These calculated values have been blurred a little, so none is exact

Calculations on a B substitutional on Si adjacent to a B substitutional on Si (BSi–BSi) in alpha-quartz SiO₂ in P3₂21, trigonal with approximate HSE06 (remark: the host may rearrange around B_Si–B_Si(0)) yield a binding energy (positive if they attract) (Fermi level at the valence band's top) of 1.41 eV.

With approximate HSE06, we obtain for a Si substitutional on Y adjacent to a Hf substitutional on Y (SiY–HfY) in bixbyite Y₂O₃ a binding energy (positive if they attract) (Hf_Y(0) + Si_Y(-1) → Hf_Y–Si_Y(-1)) of 0.36 eV.

Calculations on Al on Si's site next to Cl on C's site in 4H-SiC in P63mc with approximate HSE06 yield a binding energy (positive if they attract) (between neutral defects) of 3.69 eV.

Calculations on a Ti substitutional on Si adjacent to a Ge substitutional on Si (TiSi–GeSi) in β-Si₃N₄ with approximate HSE06 yield a binding energy (positive if they attract) (Fermi level at mid-gap) of 0.15 eV.

With approximate HSE06, we obtain for an interstitial F atom adjacent to a Ca substitutional on Ga (Fᵢ–Ca_Ga) in hexagonal GaN (remark: Ca_Ga–F_i can rearrange into a lower defect; F_i can rearrange into a lower defect) a binding energy (positive if they attract) (Fermi level at the conduction band's bottom) of 0.48 eV.

Calculations on Pt on Si's site next to Sn on Si's site in diamond cubic Si in Fd-3m with approximate HSE06 yield a binding energy (positive if they attract) (Pt_Si(-1) + Sn_Si(0) → Pt_Si–Sn_Si(-1)) of 0.14 eV.

Calculations on an O substitutional on S adjacent to a C substitutional on S (OS–CS) in 2H-MoS₂ in P6₃/mmc, hexagonal with approximate HSE06 (remark: C_S–O_S(-1) has its parts in two layers) yield a binding energy (positive if they attract) (Fermi level at mid-gap) of -0.2 eV.

With approximate HSE06, we obtain for the Si vacancy adjacent to a P substitutional on Si (VSi–PSi) in zinc-blende Si₀.₅Ge₀.₅ (an ordered alloy) (remark: P_Si–v_Si can rearrange into a lower defect; P_Si(+1) can rearrange into a lower defect) a binding energy (positive if they attract) (between neutral defects) of 1.63 eV.